Properties predicted by machine learning for possibly hypothetical materials (not simulated directly)

ML-r²SCAN with HSE06 band edges run on Ho₃CuSiSe₇ in P6₃, Ho on the Cu site (remark: further charges may be stable; 4f levels left out) finished: trap level E_t − E_v (0/1−) = 2.32 eV
ML-r²SCAN with HSE06 band edges run on ordered Ba₀.₇₅Sr₀.₂₅O in Cmmm, I incorporated on the O sublattice (remark: further charges may be stable) finished: trap level E_t − E_v (0/1−) = 3.71 eV
ML-DD-RSH-CAM run on CaMoO₄ in I4₁/a, Nb incorporated on the Mo sublattice (remark: further charges may be stable) finished: trap level E_t − E_v (0/1−) = 2.49 eV
ML-DD-RSH-CAM run on BaSnSi3O9 in P-6c2, S on O's site (remark: further charges may be stable) finished: trap level E_t − E_v (0/1−) = 7.31 eV
ML-r²SCAN with HSE06 band edges run on Ag₂W₂O₇ in P-1, Ta incorporated on the W sublattice (remark: further charges may be stable) finished: trap level E_t − E_v (0/1−) = 0.62 eV
ML-r²SCAN+rVV10 with HSE06 band edges run on BiScTe₃ in R3m, Mg incorporated on the Sc sublattice (remark: further charges may be stable) finished: trap level E_t − E_v (0/1−) = 0.00 eV
ML-HSE06 hybrid DFT run on MgGeO₃ in C2/c, N incorporated on the O sublattice (remark: further charges may be stable) finished: trap level E_t − E_v (0/1−) = 2.14 eV
ML-HSE06 hybrid DFT run on titanite-type CaAlTaO₅, Tc incorporated on the Ta sublattice (remark: further charges may be stable) finished: trap level E_t − E_v (0/1−) = 2.85 eV
ML-HSE06 hybrid DFT run on double perovskite Ca₃TeO₆, Al incorporated on the Te sublattice (remark: further charges may be stable) finished: trap level E_t − E_v (0/1−) = 1.16 eV
ML-HSE06 hybrid DFT run on Zn₂Si₂As₃P in C2, C incorporated on the P sublattice (remark: further charges may be stable) finished: trap level E_t − E_v (0/1−) = 0.03 eV
ML-DD-RSH-CAM run on CuGaTeS in Cc, P incorporated on the S sublattice (remark: further charges may be stable) finished: trap level E_t − E_v (0/1−) = 0.33 eV
ML-r²SCAN with HSE06 band edges run on Ba₇La₁₂Si₉TcO₄₅ in Pca2₁, Tc on the Ba site (remark: further charges may be stable) finished: trap level E_t − E_v (0/1−) = 3.16 eV
ML-HSE06 hybrid DFT run on V₂OGeAs₄ in I-4, C incorporated on the As sublattice (remark: further charges may be stable) finished: trap level E_t − E_v (0/1−) = 0.10 eV
ML-PBE0 run on cubic CaF₂, O incorporated on the F sublattice (remark: further charges may be stable) finished: trap level E_t − E_v (0/1−) = 5.37 eV
ML-HSE06 hybrid DFT run on B₂AsP in P-4m2, interstitial P (remark: further charges may be stable) finished: trap level E_t − E_v (0/1−) = 1.07 eV
ML-DD-RSH-CAM run on NaSb(PO₄)₂ in R-3, S incorporated on the P sublattice (remark: further charges may be stable) finished: trap level E_t − E_v (0/1−) = 6.31 eV
ML-HSE06 hybrid DFT run on YBiSe3 in P21/m, Ta on Y's site (remark: further charges may be stable) finished: trap level E_t − E_v (0/1−) = 1.81 eV
ML-r²SCAN+rVV10 with HSE06 band edges run on BiSb₃Te₆ in R-3m, Tm incorporated on the Te sublattice (remark: further charges may be stable; 4f levels left out) finished: trap level E_t − E_v (0/1−) = 0.20 eV
ML-HSE06 hybrid DFT run on Rb₂NaInBi₂ in Ibam, missing Rb atom (remark: further charges may be stable) finished: trap level E_t − E_v (0/1−) = 0.06 eV
ML-r²SCAN+rVV10 with HSE06 band edges run on B3 MgTe, Cl incorporated on the Te sublattice (remark: further charges may be stable) finished: trap level E_t − E_v (0/1−) = 2.94 eV
ML-r²SCAN with HSE06 band edges run on CaZr₂TeO₈ in Cmmm, Li incorporated on the Ca sublattice (remark: further charges may be stable) finished: trap level E_t − E_v (0/1−) = 1.07 eV
ML-HSE06 hybrid DFT run on LiTaO₂ in P6₃/mmc, N incorporated on the O sublattice (remark: further charges may be stable) finished: trap level E_t − E_v (0/1−) = 0.15 eV
ML-HSE06 hybrid DFT run on GeIrSe in P21, Sb on Se's site (remark: further charges may be stable) finished: trap level E_t − E_v (0/1−) = 0.01 eV
ML-r²SCAN with HSE06 band edges run on BeSiSbP in I2₁2₁2₁, missing P atom (remark: further charges may be stable) finished: trap level E_t − E_v (0/1−) = 0.80 eV
ML-HSE06 hybrid DFT run on ordered CdSe₀.₂S₀.₈ in I-4m2, missing Cd atom (remark: further charges may be stable) finished: trap level E_t − E_v (0/1−) = 0.99 eV
ML-r²SCAN with HSE06 band edges run on CaAlB₃O₇ in Cmme, interstitial O (remark: further charges may be stable) finished: trap level E_t − E_v (0/1−) = 3.39 eV
ML-HSE06 hybrid DFT run on HgGd₂Te₄ in I-4, Sn incorporated on the Gd sublattice (remark: further charges may be stable) finished: trap level E_t − E_v (0/1−) = 0.60 eV
ML-r²SCAN+rVV10 with HSE06 band edges run on WI₂O₆ in C2/c, missing O atom (remark: further charges may be stable) finished: trap level E_t − E_v (0/1−) = 1.87 eV
ML-DD-RSH-CAM run on ordered Ba₀.₅Ca₀.₅Te₂ in P4/nbm, As incorporated on the Te sublattice (remark: further charges may be stable) finished: trap level E_t − E_v (0/1−) = 0.07 eV
ML-HSE06 hybrid DFT run on AlC₄N₂H₄Br₃ in C2/c, interstitial N (remark: further charges may be stable) finished: trap level E_t − E_v (0/1−) = 2.17 eV
ML-HSE06 hybrid DFT run on ThSiS₄ in I4₁/acd, interstitial S (remark: further charges may be stable) finished: trap level E_t − E_v (0/1−) = 2.27 eV
ML-r²SCAN+rVV10 with HSE06 band edges run on Bi₄Sb₂S₉ in C2/c, P incorporated on the S sublattice (remark: further charges may be stable) finished: trap level E_t − E_v (0/1−) = 0.41 eV